Approximate values: calculated results with some random noise added.

If you need the diffusivity activation energy E_A for vacancy-assisted diffusion of substitutional Ru on Pt sites in fcc Pt (remark: The final single points moved r2SCAN's barrier by -0.27 eV, so it depends on the k-points, or on which electronic state a run finds), approximate r2SCAN meta-GGA gives about 2.52 eV.
This section concerns the GaAs/Ge(001) heterojunction with Si replacing an interfacial Ge atom (incorporated dose: 1.55x10^14 at/cm2), whose energy change on moving the impurity from the main interface site to a substitutional site in the second atomic layer of Ge in approximate r2SCAN meta-GGA is about 0.16 eV.
Approximate r2SCAN+rVV10 predicts the ideal work of separation (W_sep) for Fd-3m ZnGa2O4(100) on Amm2 BaTiO3(100) to be 2.3 J m⁻².
The approximate HSE06 + spin-orbit coupling prediction for the conduction band offset of Ge₀.₈₇₅Sn₀.₁₂₅ with respect to AlP₀.₈₇₅Sb₀.₁₂₅ of the junction between AlP₀.₈₇₅Sb₀.₁₂₅ and Ge₀.₈₇₅Sn₀.₁₂₅ on Ge(110) (remark: this method failed a lab check: barrier for electrons) is about 0.3 eV.
The approximate r2SCAN meta-GGA value of the metastable E(0/+) - E_VBM for interstitial H in MgO (Fm-3m) is about 4.55 eV.
Our approximate HSE06 hybrid DFT estimate of the change in the band offsets of Si relative to Si₀.₇₅Ge₀.₂₅ for substitutional Pb on Ge or Si sites at the Si/Si₀.₇₅Ge₀.₂₅(001) heterointerface (incorporated dose: 1.66x10^14 at/cm2) (remark: the alloy is an ordered stand-in) is 0.03 eV.
With the approximate HSE06 hybrid DFT functional, the segregation energy relative to bulk silicon for P in place of Ge or Si at the interface of Si0.5Ge0.5 on Si(110) (1.19×10¹⁴ per cm²) (remark: the alloy is an ordered stand-in) works out to 0.0 eV.
In approximate r2SCAN meta-GGA, the segregation energy relative to bulk silicon associated with the Ge/Si(001) heterojunction with Na incorporated interstitially at the interface (incorporated dose: 1.69x10^14 at/cm2) is -0.27 eV.
The predicted conduction band offset of CaGa₄O₇ with respect to MgCO₃ for CaGa₄O₇(201̄) (C2/c) on MgCO₃(101̄4) (R3̄c), using approximate r2SCAN+rVV10 with HSE06 band edges, is about -1.9 eV.
Approximate r2SCAN+rVV10 | HfS₂(0001) (P3̄m1) grown on InSe(0001) (P6̄m2) | ideal work of separation (W_sep) | about 0.12 J m⁻²
The approximate r2SCAN meta-GGA data give the migration barrier ΔE_m in all three dimensions (upper limit) for interstitial Pd diffusion in tetragonal SnO (net charge 0) as 1.96 eV.
